{"compound": "BiSeI", "space_group": "Pnma, #62", "method": "ML-r2SCAN+rVV10 and r2SCAN", "maximum polar LO phonon wavenumber [cm-1]": 188}
{"compound": "Ca5Mn2O12", "space_group": "Pmn21", "method": "ML-r2SCAN+U and HSE06", "maximum polar LO phonon wavenumber [cm-1]": 840}
{"compound": "Rb₃TeO₃F₃", "space_group": "R3, #146", "method": "ML-r²SCAN", "maximum polar LO phonon wavenumber [cm-1]": 735}
{"compound": "Co(LaO)₂(PO₄)₂", "space_group": "P2₁/m, #11", "method": "ML-r2SCAN+U and HSE06", "maximum polar LO phonon wavenumber [cm-1]": 1216}
{"compound": "Bi₂Si₂O₇", "space_group": "C2/m, #12", "method": "ML-r²SCAN", "maximum polar LO phonon wavenumber [cm-1]": 1109}
{"compound": "CaMg₃GeN₄", "space_group": "I4₁/a, #88", "method": "ML-r²SCAN", "maximum polar LO phonon wavenumber [cm-1]": 767}
{"compound": "SnGe2BSe3S3", "space_group": "P21/c", "method": "ML-PBEsol+U", "maximum polar LO phonon wavenumber [cm-1]": 798}
{"compound": "CdScInS₄", "space_group": "Imma, #74", "method": "ML-r²SCAN", "maximum polar LO phonon wavenumber [cm-1]": 370}
{"compound": "Rb₂PtSe₂", "space_group": "Immm, #71", "method": "ML-r2SCAN+rVV10 and r2SCAN", "maximum polar LO phonon wavenumber [cm-1]": 227}
{"compound": "ZnFeMnO4", "space_group": "C2/m", "method": "ML-r2SCAN+U and HSE06", "maximum polar LO phonon wavenumber [cm-1]": 698}
{"compound": "Ga2HfS3", "space_group": "C2/m", "method": "ML-r2SCAN+rVV10 and r2SCAN", "maximum polar LO phonon wavenumber [cm-1]": 351}
{"compound": "La₄ScN₅", "space_group": "I4, #79", "method": "ML-r²SCAN", "maximum polar LO phonon wavenumber [cm-1]": 542}
{"compound": "Eu₂SiS₄", "space_group": "P2₁/m, #11", "method": "ML-r2SCAN+rVV10 and r2SCAN", "maximum polar LO phonon wavenumber [cm-1]": 583}
{"compound": "AlBSe₃", "space_group": "Pnma, #62", "method": "ML-r²SCAN", "maximum polar LO phonon wavenumber [cm-1]": 777}
{"compound": "FrAgAsP", "space_group": "C2/m, #12", "method": "ML-r2SCAN and r2SCAN+rVV10", "maximum polar LO phonon wavenumber [cm-1]": 394}
{"compound": "Cs2Sr3Cu2Sb2S10", "space_group": "C2/m", "method": "ML-r2SCAN+rVV10 and r2SCAN", "maximum polar LO phonon wavenumber [cm-1]": 401}
{"compound": "Zn₂CaS₃", "space_group": "P3̄m1, #164", "method": "ML-r2SCAN+rVV10 and r2SCAN", "maximum polar LO phonon wavenumber [cm-1]": 358}
{"compound": "GeO", "space_group": "Pca2₁, #29", "method": "ML-r2SCAN and r2SCAN+rVV10", "maximum polar LO phonon wavenumber [cm-1]": 668}
{"compound": "Sr₂MgTeO₆", "space_group": "R3̄m, #166", "method": "ML-r²SCAN", "maximum polar LO phonon wavenumber [cm-1]": 791}
{"compound": "HNpO3", "space_group": "P212121", "method": "ML-r2SCAN and r2SCAN+rVV10", "maximum polar LO phonon wavenumber [cm-1]": 3192}
{"compound": "Ba2ScAlS5", "space_group": "Cmc21", "method": "ML-r2SCAN and r2SCAN+rVV10", "maximum polar LO phonon wavenumber [cm-1]": 507}
{"compound": "La2Na2O2SeTe", "space_group": "P4mm", "method": "ML-r²SCAN", "maximum polar LO phonon wavenumber [cm-1]": 493}
{"compound": "Sr₈SbIrW₄O₂₅", "space_group": "P312, #149", "method": "ML-r2SCAN and HSE06", "maximum polar LO phonon wavenumber [cm-1]": 864}
{"compound": "Mn₃(NO₃)₂(N₃)", "space_group": "Cmme, #67", "method": "ML-r²SCAN", "maximum polar LO phonon wavenumber [cm-1]": 2200}
{"compound": "Zn3In6Te2SeS9", "space_group": "R3m", "method": "ML-r2SCAN+rVV10 and r2SCAN", "maximum polar LO phonon wavenumber [cm-1]": 343}
{"compound": "Ag₂PSe₃", "space_group": "C2/m, #12", "method": "ML-r2SCAN and r2SCAN+rVV10", "maximum polar LO phonon wavenumber [cm-1]": 451}
{"compound": "SbAsSe₃", "space_group": "Pnma, #62", "method": "ML-r2SCAN and r2SCAN+rVV10", "maximum polar LO phonon wavenumber [cm-1]": 241}
{"compound": "Sr₃Bi₂TeO₉", "space_group": "P3̄c1, #165", "method": "ML-r²SCAN", "maximum polar LO phonon wavenumber [cm-1]": 685}
{"compound": "Ca(CH₃)₂(BH₄)₂", "space_group": "Pm3̄m, #221", "method": "ML-r2SCAN+rVV10 and r2SCAN", "maximum polar LO phonon wavenumber [cm-1]": 3027}
{"compound": "Cd₉Hg₃Se₈S₄", "space_group": "Pmn2₁, #31", "method": "ML-r2SCAN+rVV10 and PBEsol+U", "maximum polar LO phonon wavenumber [cm-1]": 288}
{"compound": "Mn₆H₁₂Pb₃C₈O₂₄", "space_group": "P2₁, #4", "method": "ML-r2SCAN and r2SCAN+rVV10", "maximum polar LO phonon wavenumber [cm-1]": 3451}
{"compound": "B₁₆H₁₂CoN₈", "space_group": "P1̄, #2", "method": "ML-r2SCAN+rVV10 and HSE06", "maximum polar LO phonon wavenumber [cm-1]": 2979}